Estimates, from a fitted model

For each compound: ML-estimated formation enthalpy [eV per atom]; ML-estimated shear modulus [gigapascals]; ML-estimated volume per atom [Å³ per atom]; ML-estimated room-temperature thermal conductivity [W/m·K]; ML-estimated melting temperature [K]
thallium(I) arsenate: -1.2, 8.3, 20.0, 1.08, 821
Ag3SbSe3: -0.18, 6.8, 24.0, 0.258, 744
TmS3Rh: -1.4, 51, 17.98, 3.31, 1608
perovskite HoGaO3: -3.1, 95, 11.05, 5.7, 2103
GePt2: -0.39, 54, 16.12, 67, 1487
Zr5SbMo2Pd: -0.52, 59, 19.85, 6.6, 1865
BiS0.75Se0.25I: -0.39, 12.4, 30.5, 0.62, 802
Cs2GdAgCl6 [Fm-3m]: -2.2, 10.6, 30.8, 0.52, 961